Estimated by a model fitted to DFT

When I4/mmm In(110) on C2/m Sc2Si2O7(010) is calculated with ML-estimated r2SCAN+rVV10 (remark: this method failed a lab check: work of separation), the work of separation W_sep is 0.7 J m-2.
When a Sr(111)/O-ended PtCoO₂(0001) stack is calculated with ML-estimated r2SCAN+rVV10 (remark: this method has passed no lab check, and failed one on pairs that react), the work of separation W_sep is 4.6 J m-2.
We ran ML-estimated r2SCAN+rVV10 on β-W(100)/tetragonal Ca₄As₂O(001) (remark: this method failed a lab check: work of separation) and found that its work of separation W_sep is 1.8 J m-2.
We ran ML-estimated r2SCAN+rVV10 on hexagonal MoTe₂(0001)/trigonal BaMg₂Bi₂(0001) and found that its work of separation W_sep is 0.4 J m-2.
We ran ML-estimated r2SCAN+rVV10 on fcc Au(110)/FeB-type ZrGe(110) and found that its work of separation W_sep is 2.4 J m-2.
We ran ML-estimated r2SCAN+rVV10 on AlB2-type ThNi₂(101̄0)/rhombohedral CaCO₃(101̄4) (remark: this method failed a lab check: work of separation) and found that its work of separation W_sep is 1 J m-2.
We ran ML-estimated r2SCAN+rVV10 on orthorhombic Y₃Ge₄(001)/monoclinic LuNbO₄(010) (remark: this method failed a lab check: work of separation) and found that its work of separation W_sep is 1.3 J m-2.
When P63/mmc Tm(0001) on I4/mmm Ba2ZrO4(001) is calculated with ML-estimated r2SCAN+rVV10 (remark: this method failed a lab check: work of separation), the work of separation W_sep is 1.5 J m-2.
We ran ML-estimated r2SCAN+rVV10 on P-31m SrSb2O6(11-20) on R-3m Ge4As2Te7(0001) and found that its work of separation W_sep is 0.4 J m-2.
We ran ML-estimated r2SCAN+rVV10 on body-centered tetragonal In(001)/tetragonal Mo₅Si₃(110) and found that its work of separation W_sep is 2.4 J m-2.
When I-42d ZnSnAs2(100) on Fm-3m SrS(100) is calculated with ML-estimated r2SCAN+rVV10, the work of separation W_sep is 0.6 J m-2.
We ran ML-estimated r2SCAN+rVV10 on fcc Ac(100)/δ-NbN(100) and found that its work of separation W_sep is 1.7 J m-2.
We ran ML-estimated r2SCAN+rVV10 on rhombohedral Sb₂Te₃(0001)/trigonal MgO₂H₂(0001) and found that its work of separation W_sep is 0.2 J m-2.
We ran ML-estimated r2SCAN+rVV10 on chalcopyrite AgGaTe₂(110)/TiO₂(100) (P4₂/mnm) and found that its work of separation W_sep is 0.5 J m-2.
When cubic LaMg(100)/cubic FeCo(110) is calculated with ML-estimated r2SCAN+rVV10, the work of separation W_sep is 3 J m-2.
When tetragonal Mo₃B₂(100)/cubic CdTe(110) is calculated with ML-estimated r2SCAN+rVV10 (remark: this method failed a lab check: work of separation), the work of separation W_sep is 1.7 J m-2.
When hexagonal HfB₂(101̄1)/rock-salt TbTe(100) is calculated with ML-estimated r2SCAN+rVV10, the work of separation W_sep is 1.5 J m-2.
We ran ML-estimated r2SCAN+rVV10 on rhombohedral Ni₃C(112̄3)/orthorhombic Ag₂O₃(010) (remark: this method failed a lab check: work of separation) and found that its work of separation W_sep is 4.6 J m-2.
When tetragonal V₅Si₃(100)/perovskite CaSnO₃(001) is calculated with ML-estimated r2SCAN+rVV10 (remark: this method failed a lab check: work of separation), the work of separation W_sep is 3.3 J m-2.
We ran ML-estimated r2SCAN+rVV10 on I4/mmm La2BiO2(101) on P63mc GaN(11-20) (remark: this method failed a lab check: work of separation) and found that its work of separation W_sep is 1.4 J m-2.
When tetragonal AlInAs₂(001) [zincblende (100)]/rhombohedral BaTiO₃(112̄0) is calculated with ML-estimated r2SCAN+rVV10, the work of separation W_sep is 0.8 J m-2.
We ran ML-estimated r2SCAN+rVV10 on a Ta(110)/B-ended NbB₂(0001) stack (remark: this method has passed no lab check, and failed one on pairs that react) and found that its work of separation W_sep is 6.6 J m-2.
When Pm-3m Ti3AlN(100) on I4/mcm CuAl2(110) is calculated with ML-estimated r2SCAN+rVV10, the work of separation W_sep is 2.6 J m-2.
When tetragonal TaO₂(100)/hexagonal Ni₃N(0001) is calculated with ML-estimated r2SCAN+rVV10, the work of separation W_sep is 2.1 J m-2.